Surrogate-model predictions

compound; functional; remark; result
tetragonal tin(110) deposited on cubic germanium(110); ML-estimated r2SCAN+rVV10; this method failed a lab check: work of separation; ideal work of separation (W_sep) 1.4 J/m2
cubic MgAu(110) deposited on MAX-phase Ti2GaN(0001); ML-estimated r2SCAN+rVV10; -; ideal work of separation (W_sep) 3.4 J/m2
orthorhombic Pd2B(110) deposited on orthorhombic LaRh(010); ML-estimated r2SCAN+rVV10; -; ideal work of separation (W_sep) 2.2 J/m2
hexagonal YCu5(11-21) deposited on hexagonal hafnium diboride (10-11); ML-estimated r2SCAN+rVV10; -; ideal work of separation (W_sep) 3.4 J/m2
Cmcm BaPd(010) on P21/c Pt5Se4(001); ML-estimated r2SCAN+rVV10; -; ideal work of separation (W_sep) 1.5 J/m2
C15 YNi2(111) deposited on tetragonal Ti3Ge(110); ML-estimated r2SCAN+rVV10; -; ideal work of separation (W_sep) 2.9 J/m2
δ-Ni2Si(100) deposited on tetragonal potassium tetrachloroplatinate (201); ML-estimated r2SCAN+rVV10; this method failed a lab check: work of separation; ideal work of separation (W_sep) 0.6 J/m2
cubic SrHg(110) deposited on fcc aluminum(100); ML-estimated r2SCAN+rVV10; -; ideal work of separation (W_sep) 1.6 J/m2
Fm-3m Ir2P(110) on P-3m1 Rb2PtC2(10-10); ML-estimated r2SCAN+rVV10; this method failed a lab check: work of separation; ideal work of separation (W_sep) 0.7 J/m2
monoclinic Ni3Sn4(100) deposited on hexagonal titanium(0001); ML-estimated r2SCAN+rVV10; -; ideal work of separation (W_sep) 4 J/m2
AuCu3-type TmIn3(110) deposited on fcc cobalt(111); ML-estimated r2SCAN+rVV10; -; ideal work of separation (W_sep) 2.6 J/m2
I-4 InPS4(100) on P42/mnm ZnF2(100); ML-estimated r2SCAN+rVV10; -; ideal work of separation (W_sep) 0.4 J/m2
tetragonal zinc fluoride (110) deposited on cubic HfPdSn(100); ML-estimated r2SCAN+rVV10; -; ideal work of separation (W_sep) 1.3 J/m2
hexagonal rhenium(0001) deposited on B2 PrMg(100); ML-estimated r2SCAN+rVV10; -; ideal work of separation (W_sep) 3.1 J/m2
monoclinic tantalum diarsenide (10-1) deposited on trigonal calcium magnesium nitride (10-11); ML-estimated r2SCAN+rVV10; this method failed a lab check: work of separation; ideal work of separation (W_sep) 0.8 J/m2
Fe(110) on Sn-ended SrSnO3(010) (orthorhombic perovskite structure); ML-estimated r2SCAN+rVV10; this method failed a lab check: a work of adhesion's change between two substrates; separation work 2.5 J/m2
cubic TbHg(111) deposited on cubic dysprosium dihydride (110); ML-estimated r2SCAN+rVV10; -; ideal work of separation (W_sep) 1.6 J/m2
hexagonal CaIn2P2(10-10) deposited on rhombohedral thallium bismuth sulfide (10-14); ML-estimated r2SCAN+rVV10; -; ideal work of separation (W_sep) 0.7 J/m2
Pm-3m TmAu(100) on Fm-3m MgS(100); ML-estimated r2SCAN+rVV10; this method failed a lab check: work of separation; ideal work of separation (W_sep) 1.5 J/m2
Fm-3m GdSb(100) on Fm-3m BaS(100); ML-estimated r2SCAN+rVV10; this method failed a lab check: work of separation; ideal work of separation (W_sep) 1.1 J/m2
tetragonal magnesium silicon arsenide (100) deposited on α-CdP2(110); ML-estimated r2SCAN+rVV10; -; ideal work of separation (W_sep) 1.4 J/m2
monoclinic tantalum oxynitride (100) deposited on ferroelectric orthorhombic zirconia(100); ML-estimated r2SCAN+rVV10; -; ideal work of separation (W_sep) 3 J/m2
orthorhombic iron diphosphide (001) deposited on rhombohedral calcium hexafluoroplatinate (01-12); ML-estimated r2SCAN+rVV10; -; ideal work of separation (W_sep) 1.2 J/m2
L12 VIr3(111) deposited on trigonal MgO2H2(0001); ML-estimated r2SCAN+rVV10; this method failed a lab check: work of separation; ideal work of separation (W_sep) 0.5 J/m2